1. zinc rhodium oxide spinel, neutral zinc vacancy, at the Zn-rich extreme: ML-DFT (r2SCAN) E_f (unrelaxed) 4.42 eV
2. Cs2Pt(OH)6 [P-3]: ML-r2SCAN+rVV10 highest Γ-point LO phonon wavenumber 3626 cm⁻¹
3. KPo8Ti6 [R-3]: ML-DFT (r2SCAN) reflectivity (650 nm) 37.4 %
4. AuSi2Sr [Cmcm]: ML-DFT (r2SCAN) smallest principal Drude plasma energy ħω_p 2.54 eV